Surrogate-model predictions

compound & theory & remark & work of separation [J/m²] \\
\hline
TiGa3(101) [I4/mmm] with a Bi3Se4(0001) [R-3m] overlayer & ML-r²SCAN+rVV10 & - & 1.55 \\
VFeSb(110) [F-43m] with a ScPt3(110) [Pm-3m] overlayer & ML-r²SCAN+rVV10 & this method failed a lab check: work of separation & 4.03 \\
Pt3Sn(111)/ZrSi(210) interface & ML-r²SCAN+rVV10 & this method has passed no lab check, and failed one on pairs that react & 3.4 \\
YSi2(11-20) [P6/mmm] with a Pt3Te4(0001) [R-3m] overlayer & ML-r²SCAN+rVV10 & - & 0.8 \\
Zr5Ge3(10-10) [P63/mcm] with a LaCd(110) [Pm-3m] overlayer & ML-r²SCAN+rVV10 & - & 2.51 \\
Pm-3n Mo3Ge(111) on P63/mmc Tl(10-11) & ML-r²SCAN+rVV10 & - & 2.15 \\
Ti2O3(0001) [R-3c] with a Mo2N(100) [I41/amd] overlayer & ML-r²SCAN+rVV10 & - & 2.06 \\
PbF2(111) [Fm-3m] with a MnAs(10-10) [P63/mmc] overlayer & ML-r²SCAN+rVV10 & this method failed a lab check: work of separation & 0.63 \\
TbHg(100) [Pm-3m] with a Ni3Sn4(20-1) [C2/m] overlayer & ML-r²SCAN+rVV10 & - & 2.97 \\
ZnGa2O4(100) [Fd-3m] with a ScS(100) [Fm-3m] overlayer & ML-r²SCAN+rVV10 & this method failed a lab check: work of separation & 2.25 \\
PbTiO3(210) [P4mm] with a Ta(110) [Im-3m] overlayer & ML-r²SCAN+rVV10 & this method failed a lab check: work of separation & 2.75 \\
ZrOS(110) [P213] with a Zr3Te(110) [I-4] overlayer & ML-r²SCAN+rVV10 & this method failed a lab check: work of separation & 2.65 \\
BaAg5(0001) [P6/mmm] with a ThP(100) [Fm-3m] overlayer & ML-r²SCAN+rVV10 & - & 1.49 \\
Hf3Si2(100) [P4/mbm] with an ErMg(110) [Pm-3m] overlayer & ML-r²SCAN+rVV10 & - & 2.82 \\
InTaO4(110) [P2/c] with a GeTe(11-20) [R3m] overlayer & ML-r²SCAN+rVV10 & - & 0.74 \\
Ru(10-11) [P63/mmc] with a VIr3(110) [Pm-3m] overlayer & ML-r²SCAN+rVV10 & - & 5.62 \\
SrCu2O2(100) [I41/amd] with a 4H SiC(11-20) overlayer & ML-r²SCAN+rVV10 & - & 2.22 \\
Na(110) on Si-ended La2SiO5(010) (X1 oxyorthosilicate structure) & ML-r²SCAN+rVV10 & this method failed a lab check: a work of adhesion's change between two substrates & 0.62 \\
V3B2(201) [P4/mbm] with a Co2MnAl(110) [Fm-3m] overlayer & ML-r²SCAN+rVV10 & - & 5.16 \\
RbI(100) [Fm-3m] with a NiSi3P4(100) [I-42m] overlayer & ML-r²SCAN+rVV10 & - & 0.26 \\
Re(0001)/Y2SiO5(−111) interface & ML-r²SCAN+rVV10 & this method failed a lab check: a work of adhesion's change between two substrates & 1.23 \\
Ru(0001) [P63/mmc] with an In(110) [I4/mmm] overlayer & ML-r²SCAN+rVV10 & - & 2.87 \\
Bi2Te2Se(0001) [R-3m] with a PbS(111) [Fm-3m] overlayer & ML-r²SCAN+rVV10 & - & 0.32 \\
P-3m1 HfTe2(0001) on F-43m SiC(111)A & ML-r²SCAN+rVV10 & this method failed a lab check: work of separation & 0.69 \\